Surrogate-model predictions

formula & symmetry & system & method & result \\
\hline
monoclinic HfO2 & - & complex of carbon substituting for oxygen and an I_O substitution & ML-predicted HSE06 & pair binding energy at total charge +7 -0.15 eV \\
3C-SiC & F-43m & complex of N substituting for C and a single P atom replacing C at nearest-neighbour separation & ML-estimated HSE06 & binding energy (positive if they attract) (Fermi level at mid-gap) -0.44 eV \\